Estimates for ideal, clean interfaces

- NbO(110) on an Ag3PO4(110) substrate: surrogate r²SCAN+rVV10 (remark: this method failed a lab check: work of separation) interfacial work of separation 2.3 J m-2
- Tc(10-10) on an Al(110) substrate: surrogate r²SCAN+rVV10 interfacial work of separation 3.7 J m-2